ZrN (100) deposited on Ge3N4 (10-10) was studied in ML-r2SCAN+rVV10 (remark: this method failed a lab check), where its separation work equals 2.65 J/m^2. CuCo2Fe3(PO4)6 (R3) was studied in ML-PBEsol+U, where its electronic part of the relative permittivity (εel) equals 6.31. Within ML-DD-RSH-CAM, the point defect C_N in Si3N4 (silicon nitride) (Fd-3m) (remark: further charges may be stable) is found to have a (0/−1) acceptor level above the valence band of 2.15 eV. Within ML-r²SCAN, a (130)-oriented surface of CePdZn2 (Cmcm) is found to have a work function of 3.43 eV. Within ML-r2SCAN+rVV10, two-layer CuTe2I (remark: this method failed a lab check) is found to have an interfacial work of separation of 0.301 J/m^2. Within ML-r2SCAN+U+rVV10, Fe3OF11 (P1) is found to have a predicted band gap of 1.03 eV. Within ML-r2SCAN and r2SCAN+rVV10, MgAl10Te6S10 (C2) is found to have a static dielectric constant κ of 7.9. Within ML-r²SCAN, ordered Si0.25Sn0.75C (Cmc21) (temperature: 300) is found to have a Tr(κL)/3 of the isotopically pure material at 300 K (BTE, r2SCAN functional) of 81 W/(m·K).